Estimates, from a fitted model

# ML-estimated Debye temperature θ_D [K]; ML-estimated incompressibility [GPa]; ML-estimated highest phonon frequency [cm^-1]; ML-estimated enthalpy of formation ΔH_f [eV/atom]; ML-estimated modulus of rigidity [GPa]
cubic Ru4Mg3BaO12 (Im-3), 480 179 687 -1.95 70
Nb0.8CoBi0.1Sb0.9, 360 141 291 -0.33 72
cubic Ni4LaSb12 (Im-3), 270 85 225 -0.32 47.8
orthorhombic Os2TbB2 (Fddd), 320 215 721 -0.47 76
ZrCo2Si2, 540 179 492 -0.76 109
Sn0.6Zr0.4Ge1.58Se0.39, 290 77 245 -0.43 45.4
CoCeN, 350 146 566 -1.13 65
Ca9Ge6Bi4MoO30, 370 79 873 -2.41 34.9
MoScGe, 390 136 304 -0.65 77
Sc2MgSb6, 250 58 235 -0.56 33.1
NiTbAs, 300 102 223 -1.10 52
Fe2Ir, 350 199 259 -0.09 86
FeBiRh (P-62m), 200 117 205 -0.05 35.6